Surrogate-model predictions (not calculations).

When Co(0001) on HfO2(001) (tetragonal zirconia structure) is calculated with ML-r2SCAN+rVV10 (remark: this method failed a lab check), the work of separation is 1.3 J/m². We ran ML-r2SCAN+rVV10 on the Ag (111)–InTaO₄ (010) interface (remark: this method failed a lab check) and found that its work of separation is 1.0 J/m². We ran ML-r2SCAN+rVV10 on the Na (110)–W₅Si₃ (101) interface (remark: this method failed a lab check) and found that its work of separation is 1.5 J/m². When Ca(111) on WSi2(001) (molybdenum disilicide structure) is calculated with ML-r2SCAN+rVV10 (remark: this method failed a lab check), the work of separation is 2.6 J/m². We ran ML-r2SCAN+rVV10 on the Bi (0001)–MgSiN₂ (010) interface (remark: this method failed a lab check) and found that its work of separation is 0.4 J/m². We ran ML-r2SCAN+rVV10 on the CoAl (110)–ThO₂ (110) interface (remark: this method failed a lab check) and found that its work of separation is 1.1 J/m². We ran ML-r2SCAN+rVV10 on the K (110)–ReO₃ (110) interface (remark: this method failed a lab check) and found that its work of separation is 1.8 J/m². We ran ML-r2SCAN+rVV10 on the Ir (111)–PbF₂ (111) interface (remark: this method failed a lab check) and found that its work of separation is 0.8 J/m². We ran ML-r2SCAN+rVV10 on the Y (0001)–anatase-type TiO₂ (101) interface (remark: this method failed a lab check) and found that its work of separation is 2.7 J/m². We ran ML-r2SCAN+rVV10 on the Ga (010)–YSi (111) interface (remark: this method failed a lab check) and found that its work of separation is 1.9 J/m². When CuAu(101) on C-ended MoC(0001) (tungsten carbide structure) is calculated with ML-r2SCAN+rVV10 (remark: this method failed a lab check), the work of separation is 3.4 J/m². We ran ML-r2SCAN+rVV10 on the Au (001)–quartz-type GeO₂ (0001) interface (remark: this method failed a lab check) and found that its work of separation is 0.4 J/m². When the Ta (110)–W₂C (111) interface is calculated with ML-r2SCAN+rVV10 (remark: this method failed a lab check), the work of separation is 4.6 J/m². We ran ML-r2SCAN+rVV10 on the Pt₃Sn (111)–corundum-type Al₂O₃ (0001) interface (remark: this method failed a lab check) and found that its work of separation is 1.2 J/m². When the TiAl (101)–NbC (110) interface is calculated with ML-r2SCAN+rVV10 (remark: this method failed a lab check), the work of separation is 4.4 J/m². We ran ML-r2SCAN+rVV10 on CuAu(101) on ZrSiO4(100) (zircon structure) (remark: this method failed a lab check) and found that its work of separation is 0.7 J/m². When the TiAl (101)–PbO (001) interface is calculated with ML-r2SCAN+rVV10 (remark: this method failed a lab check), the work of separation is 0.7 J/m². When the Ca (001)–B-terminated NbB₂ (0001) interface is calculated with ML-r2SCAN+rVV10 (remark: this method failed a lab check), the work of separation is 3.1 J/m². When Al(111) on C(0001) (graphite structure) is calculated with ML-r2SCAN+rVV10 (remark: this method failed a lab check), the work of separation is 0.4 J/m². We ran ML-r2SCAN+rVV10 on the W (110)–Ti₂N (101) interface (remark: this method failed a lab check) and found that its work of separation is 3.8 J/m². When the Ag (001)–YAlO₃ (001) interface is calculated with ML-r2SCAN+rVV10 (remark: this method failed a lab check), the work of separation is 0.9 J/m². When the Sb (0001)–LiNbO₃ (11−20) interface is calculated with ML-r2SCAN+rVV10 (remark: this method failed a lab check), the work of separation is 0.3 J/m². When the Pd (001)–MoSi-terminated Mo₃Si (001) interface is calculated with ML-r2SCAN+rVV10 (remark: this method failed a lab check), the work of separation is 4.6 J/m². We ran ML-r2SCAN+rVV10 on the Tl (0001)–PbWO₄ (101) interface (remark: this method failed a lab check) and found that its work of separation is 0.4 J/m². We ran ML-r2SCAN+rVV10 on the Mo (110)–KBr (001) interface (remark: this method failed a lab check) and found that its work of separation is 0.5 J/m². When Na(110) on SiO2(111) (α-cristobalite structure) is calculated with ML-r2SCAN+rVV10 (remark: this method failed a lab check), the work of separation is 0.9 J/m². We ran ML-r2SCAN+rVV10 on the Ir (001)–C-terminated W₂C (110) interface (remark: this method failed a lab check) and found that its work of separation is 4.5 J/m². We ran ML-r2SCAN+rVV10 on the Rh (001)–Sn-terminated SrSnO₃ (010) interface (remark: this method failed a lab check) and found that its work of separation is 2.2 J/m². When the Au (111)–YOF (0001) interface is calculated with ML-r2SCAN+rVV10 (remark: this method failed a lab check), the work of separation is 0.4 J/m². We ran ML-r2SCAN+rVV10 on TiAl(101) on NaTaO3(120) (orthorhombic perovskite structure) (remark: this method failed a lab check) and found that its work of separation is 1.5 J/m². When Au(001) on GaPO4(01−12) (berlinite structure) is calculated with ML-r2SCAN+rVV10 (remark: this method failed a lab check), the work of separation is 0.6 J/m². We ran ML-r2SCAN+rVV10 on the Ce (001)–Nb₂C (0001) interface (remark: this method failed a lab check) and found that its work of separation is 3.3 J/m².